# Output of a DFT surrogate for materials that may not exist

With ML-r2SCAN, we obtain for Sc4Ta2AuZn [R-3m, rhombohedral] a universal elastic anisotropy (A_U) of 0.33.

Calculations on Y3IrNi3Si2 [P-62m] with ML-r2SCAN yield a universal elastic anisotropy (A_U) of 1.16.

With ML-r2SCAN+rVV10, we obtain for K2VTe3 [P-1, triclinic] a universal elastic anisotropy (A_U) of 2.00.

With ML-r2SCAN, we obtain for Ca4Zn2Ga2IrRh [R3, rhombohedral] a universal elastic anisotropy (A_U) of 0.67.

Calculations on Sr2Na2Zn3Si5 [P-6m2, hexagonal] with ML-r2SCAN yield a universal elastic anisotropy (A_U) of 0.199.

With ML-r2SCAN, we obtain for V5IrSi2 [P-4m2, tetragonal] a universal elastic anisotropy (A_U) of 0.058.

Calculations on Ir2AuZn4 [Cmmm] with ML-r2SCAN yield a universal elastic anisotropy (A_U) of 0.99.

Calculations on Ca3CdF10 [Imm2, orthorhombic] with ML-r2SCAN yield a universal elastic anisotropy (A_U) of 0.98.

With ML-r2SCAN, we obtain for MoTaNiRh [I-4m2, tetragonal] a universal elastic anisotropy (A_U) of 1.07.

With ML-r2SCAN, we obtain for Th4GeSe3 [I4/mmm, tetragonal] a universal elastic anisotropy (A_U) of 2.36.

With ML-r2SCAN, we obtain for Ca2InTaO6 [Pc] a universal elastic anisotropy (A_U) of 0.110.

Calculations on VW6Sb [P4/mmm, tetragonal] with ML-r2SCAN yield a universal elastic anisotropy (A_U) of 0.255.

Calculations on C14H7N4O12Cs [P-1] with ML-r2SCAN+rVV10 yield a universal elastic anisotropy (A_U) of 4.4.

With ML-r2SCAN, we obtain for YNiSi2 [Cmcm] a universal elastic anisotropy (A_U) of 0.247.

With ML-r2SCAN, we obtain for CaPd4Cd3 [P4/mmm, tetragonal] a universal elastic anisotropy (A_U) of 1.74.

Calculations on TlAg9Sn10Ru [P3m1] with ML-r2SCAN yield a universal elastic anisotropy (A_U) of 0.76.